Output of a DFT surrogate for known or invented materials (not first-principles results):

Formula, Symmetry, System, Method, Remark, Result
AuCu3-type TmIn3 (100)/tetragonal KAlF4 (102) stack, -, -, ML-r2SCAN+rVV10 with HSE06 band edges, this method failed a lab check; 4f levels left out, electron injection barrier 1.87 eV
LaPd2PtB, "P4mm, tetragonal", -, ML-DFT (r2SCAN), -, intrinsic resistivity at 300 K 11.6 micro-ohm cm
Ti2AlIn6SbS2, "P-62m, hexagonal", (30-31) face, ML-RPBE, -, surface energy γ 0.31 J/m^2
Cu2ZnGeS4, "I-4, tetragonal", "Zn vacancy (V_Zn), growth conditions giving the lowest defect formation energy", ML-r2SCAN with HSE06 band edges, further charges may be stable, formation energy with the Fermi level at midgap 0.63 eV
Hf(0001) on ZrO2-ended BaZrO3(001) (cubic perovskite structure), -, -, ML-r2SCAN+rVV10 with HSE06 band edges, -, electron injection barrier 0.65 eV
Rh2Ga3, "P-3m1, trigonal", -, "ML-r2SCAN, from the Fermi surface", -, average plasma frequency ω_p 5.92 eV
Y2Er6NiSn9, "Cm, monoclinic", -, ML-DFT (r2SCAN), 4f levels left out, predicted band-gap energy 0.00 eV
Zn(0001) on YB2(10−11) (aluminium diboride structure), -, -, ML-r2SCAN+rVV10, this method failed a lab check, ideal work of separation 2.05 J/m^2
cubic Ca3BiN (110)/tetragonal BaTe2 (112), -, -, ML-r2SCAN+rVV10 with HSE06 band edges, -, VBO (film − the substrate) 0.95 eV
CaCd2ZnSe4, I-4, "Cd vacancy, in the growth that favours it most", ML-r2SCAN+rVV10 with HSE06 band edges, further charges may be stable, formation energy with the Fermi level at midgap 1.70 eV
Ge/ZnS0.3125Se0.625Te0.0625 heterostructure on Ge(110), -, -, ML-HSE06 + SOC, this method failed a lab check, CBO (second layer − the first layer) 0.02 eV
cubic InP (110) on a rhombohedral CsGeI3 (11-20) substrate, -, -, ML-r2SCAN+rVV10, this method failed a lab check, ideal work of separation 0.31 J/m^2
Y3CuSiSe7, "P63, hexagonal", "(10-10) face, from the bulk band edges", ML-DFT (r2SCAN), -, ionization potential (IP) 5.59 eV
ScMn3NiB3, "P321, trigonal", -, ML-DFT (r2SCAN), -, shear modulus G 119 GPa
cubic PbS (100) on a monoclinic Ga2O3 (100) substrate, -, -, ML-r2SCAN+rVV10, this method failed a lab check, ideal work of separation 0.54 J/m^2
bcc W (111)/trigonal CaZn2As2 (0001) stack, -, -, ML-r2SCAN+rVV10 with HSE06 band edges, this method failed a lab check, electron injection barrier 0.61 eV
C12H18O2S, "P-1, triclinic", (001) face, ML-r2SCAN+rVV10, -, surface energy γ 0.09 J/m^2
SrMg2N2, "P-3m1, trigonal", Si dopant on a N site (Si_N), ML-r2SCAN with HSE06 band edges, further charges may be stable, (0/−1) charge transition level above the VBM 1.82 eV
BaTiGeO5, P21/c, "Ge and Ti on each other's sites, charge: 0", ML-DFT (r2SCAN), -, total energy change on exchanging the positions of two nearby atoms 0.82 eV
alpha-Li2O, -, (111) face, ML-r2SCAN+rVV10, -, ionization potential (IP) 4.14 eV
Rb2CuMnBr6, "I4/mmm, tetragonal", -, ML-hybrid DFT (HSE06), -, predicted band-gap energy 0.72 eV
Mg2Pd2Nb, P4/mbm, -, ML-DFT (r2SCAN), -, predicted band-gap energy 0.00 eV
La2Mg5Ga4, Fmmm, -, ML-DFT (r2SCAN), -, E_form -0.36 eV/atom
C14H20ZrCuN4O12, "P-1, triclinic", "(10-2) face, from the bulk band edges", ML-r2SCAN+rVV10, -, ionization potential (IP) 5.70 eV
RbAuCl4, C2/c, (111) surface, ML-r2SCAN+rVV10, -, ionization potential (IP) 7.40 eV
ScPuNSe, "R3m, rhombohedral", -, ML-DFT (r2SCAN), -, Drude plasma frequency 0.87 eV
Ge0.46875Si0.53125/Ge0.78125Si0.21875 heterostructure on Si0.71875Ge0.28125(001), -, -, ML-HSE06 + SOC, this method failed a lab check, VBO (first layer − the second layer) -0.33 eV
ScAg on top of ZnO (000-1), -, -, ML-DFT (r2SCAN), -, γ_int -4.95 J/m^2
PbZnO3, "P4mm, tetragonal", -, ML-r2SCAN+U, without LO-TO splitting, ω_max(Γ) 595 cm-1
Hg0.5Zn0.3125Mg0.1875Te/CdTe heterostructure on CdTe(001), -, -, ML-HSE06 + SOC, this method failed a lab check, CBO (second layer − the first layer) 0.35 eV
LiTl2InBr4, "P-1, triclinic", -, ML-r2SCAN+rVV10, -, predicted band-gap energy 1.99 eV
amorphous Na2O-doped HfO2 (2 mol% Na2O), -, -, ML-r2SCAN with HSE06's shift, a learned potential made the glass; this method failed a lab check, predicted band gap energy by the Tauc method 5.48 eV